Machine-learning estimates, not calculations

Crystal	Method	Remark	Result
HfC(100)/Pr₂O₂Te(103) stack	ML-r2SCAN+rVV10	this method failed a lab check: work of separation	work per unit area to separate the interface into two free surfaces 1.18 J/m^2
RbCaF₃(110)/Zn₂SnO₄(100) [spinel (110)] stack	ML-r2SCAN+rVV10	-	work per unit area to separate the interface into two free surfaces 1.44 J/m^2
Fm-3m K2SnCl6(100) on I-42m Zr3GeO8(001)	ML-r2SCAN+rVV10	-	work per unit area to separate the interface into two free surfaces 0.31 J/m^2
InF₃(01-12)/Zr₃GeO₈(101) stack	ML-r2SCAN+rVV10	-	work per unit area to separate the interface into two free surfaces 1.59 J/m^2
ErMg(100)/SrTiO₃(100) stack	ML-r2SCAN+rVV10	this method failed a lab check: work of separation	work per unit area to separate the interface into two free surfaces 3.7 J/m^2
RuAs₂(001)/cubic ZrO₂(111) stack	ML-r2SCAN+rVV10	-	work per unit area to separate the interface into two free surfaces 1.02 J/m^2
Fd-3m ZrMo2(110) on I-42d CuAlS2(110)	ML-r2SCAN+rVV10	this method failed a lab check: work of separation	work per unit area to separate the interface into two free surfaces 2.65 J/m^2
Pb(001) on top of Pd₂Si(11−21)	ML-r2SCAN+rVV10	this method has passed no lab check, and failed one on pairs that react	reversible work per unit area to separate the interface into two free surfaces 1.49 J/m^2
Ce(111) on top of TiB(210)	ML-r2SCAN+rVV10	this method has passed no lab check, and failed one on pairs that react	reversible work per unit area to separate the interface into two free surfaces 3.03 J/m^2
Pbam Y4C5(010) on P3221 SiO2(01-11)	ML-r2SCAN+rVV10	this method failed a lab check: work of separation	work per unit area to separate the interface into two free surfaces 2.81 J/m^2
I4/mmm WSi2(101) on Fm-3m Ag(100)	ML-r2SCAN+rVV10	-	work per unit area to separate the interface into two free surfaces 2.31 J/m^2
TmTl(111)/CaHCl(001) stack	ML-r2SCAN+rVV10	this method failed a lab check: work of separation	work per unit area to separate the interface into two free surfaces 0.52 J/m^2
Ta₄N₅(001)/MgPd(100) stack	ML-r2SCAN+rVV10	-	work per unit area to separate the interface into two free surfaces 2.48 J/m^2
Pbcn FeAl3Si2(001) on P4/nmm PrOCl(001)	ML-r2SCAN+rVV10	this method failed a lab check: work of separation	work per unit area to separate the interface into two free surfaces 0.64 J/m^2
Pm-3m LaPd3(111) on Fm-3m NiSi2(111)	ML-r2SCAN+rVV10	-	work per unit area to separate the interface into two free surfaces 2.52 J/m^2
Fm-3m PaN(100) on Pnnm Zr2Se(110)	ML-r2SCAN+rVV10	-	work per unit area to separate the interface into two free surfaces 2.69 J/m^2